Estimates from a network trained on simulations for known or invented materials:

MnNbZn$_2$(001) slab (space group Pmmm)
functional: ML-r2SCAN
surface energy σ: 1.7 J m⁻²

BiCu2AsS4 (space group Cm), (010) surface
functional: ML-r2SCAN+D4
surface energy σ: 0.5 J m⁻²